Estimates from a network trained on simulations for real and hypothetical materials (not first-principles results):

crystal & space group & case & method & remark & result \\
\hline
Mg$_2$Ge$_3$TaSe$_6$ & C2/m, #12 & - & ML-HSE06 & - & predicted band gap 0.0 eV \\
Ag3InF6 & R-3c & - & ML-r2SCAN & - & mean lattice thermal conductivity with one isotope of each element at 300 K by the Boltzmann equation in r2SCAN 0.6 W/(m K) \\
Mg$_5$SnTe$_4$ & I4/m, #87 & - & ML-r²SCAN+rVV10 & - & bulk modulus 46 GPa \\
In$_{0.125}$Ga$_{0.875}$As/ZnS$_{0.25}$Te$_{0.75}$ heterojunction grown on Zn$_{0.125}$Cd$_{0.875}$Se(001) & - & - & ML-HSE06 with spin–orbit coupling & this method failed a lab check & electron barrier from the first layer into the second 0.9 eV \\
TiGeO$_4$ & Cmmm, #65 & antimony-on-germanium substitution ($\mathrm{Sb_{Ge}}$) & ML-r²SCAN with HSE06 band edges & further charges may be stable & transition level above valence band (0/-1) 3.1 eV \\
Ca$_2$SCl$_2$ & R$\bar{3}$m, #166 & - & ML-r²SCAN+rVV10 & - & static dielectric constant 7 \\
K$_3$CaPu$_2$O$_6$ & C2/m, #12 & - & ML-HSE06 & - & predicted band gap 0.1 eV \\
ordered In$_{0.875}$Ga$_{0.125}$P & F$\bar{4}$3m, #216 & Ga_In + In_Ga antisite pair, charge: 0 & ML-r²SCAN+rVV10 & - & energy to exchange two nearby atoms -0.2 eV \\
ordered In$_{0.75}$Ga$_{0.25}$As & P$\bar{4}$3m, #215 & carbon-on-arsenic substitution ($\mathrm{C_{As}}$) & ML-HSE06 & further charges may be stable & transition level above valence band (0/-1) 0.0 eV \\
Al$_5$Fe$_2$Ge$_7$As$_2$(100) surface & P$\bar{4}$3m, #215 & - & ML-RPBE & - & adsorption energy of C by RPBE 3.2 eV \\
PdGeO$_3$ & Pmma, #51 & - & ML-HSE06+D3 & - & predicted band gap 2.5 eV \\
C in Al at 550 K & - & - & ML-r2SCAN & - & free energy of segregation to grain boundaries -0.5 eV \\